At the ML-r2SCAN with HSE06 band edges level, Gd on Zn's site in Cu2ZnSiTe2S2 (C2) (remark: further charges may be stable; 4f levels left out) shows an acceptor ionization energy (0/−) of 1.54 eV.
According to ML-DD-RSH-CAM, an I_O center in PtO7N2 (P21) (remark: further charges may be stable) has an acceptor ionization energy (0/−) of 3.71 eV.
At the ML-hybrid DFT (HSE06) level, a Cd_Na center in Cd2PrNaS4 (P-3m1) (remark: further charges may be stable; 4f levels left out) shows an acceptor ionization energy (0/−) of 2.57 eV.
At the ML-r2SCAN with HSE06 band edges level, a N_As center in MgSiAs2 (I-42d) (remark: further charges may be stable) shows an acceptor ionization energy (0/−) of 1.76 eV.
At the ML-DD-RSH-CAM level, a Ta_i center in TaBa2N3 (C2/c) (remark: further charges may be stable) shows an acceptor ionization energy (0/−) of 2.97 eV.
According to ML-DD-RSH-CAM, a V_S center in BiFe2K9Se3S6 (C2/c) (remark: further charges may be stable) has an acceptor ionization energy (0/−) of 2.94 eV.
At the ML-hybrid DFT (HSE06) level, a Co_Al center in Al4Sb3As (P-43m) (remark: further charges may be stable) shows an acceptor ionization energy (0/−) of 0.09 eV.
According to ML-r2SCAN+rVV10 with HSE06 band edges, S on Mo's site in MoW7S8O8 (C2/c) (remark: further charges may be stable) has an acceptor ionization energy (0/−) of 1.00 eV.
At the ML-hybrid DFT (HSE06) level, interstitial N in MgAl3GeN5 (Pm) (remark: further charges may be stable) shows an acceptor ionization energy (0/−) of 2.73 eV.
At the ML-DD-RSH-CAM level, a V_S center in InPS4 (I-4) (remark: further charges may be stable) shows an acceptor ionization energy (0/−) of 2.99 eV.
According to ML-hybrid DFT (HSE06), a Rb_Ba center in BaO (P63/mmc) (remark: further charges may be stable) has an acceptor ionization energy (0/−) of 0.25 eV.
At the ML-hybrid DFT (HSE06) level, Li on Zn's site in LaZnPO (P4/nmm) (remark: further charges may be stable) shows an acceptor ionization energy (0/−) of 0.00 eV.
According to ML-r2SCAN with HSE06 band edges, a B_O center in huntite (CaMg3C4O12) (remark: further charges may be stable) has an acceptor ionization energy (0/−) of 4.08 eV.
According to ML-r2SCAN with HSE06 band edges, a F_S center in thiospinel Rh2FeS4 (remark: further charges may be stable) has an acceptor ionization energy (0/−) of 1.26 eV.
At the ML-r2SCAN with HSE06 band edges level, a Ca_O center in Zn4PdO5 (P3m1) (remark: further charges may be stable) shows an acceptor ionization energy (0/−) of 1.20 eV.
According to ML-r2SCAN+rVV10 with HSE06 band edges, a K_In center in InCd2AgSe4 (I-42m) (remark: further charges may be stable) has an acceptor ionization energy (0/−) of 0.46 eV.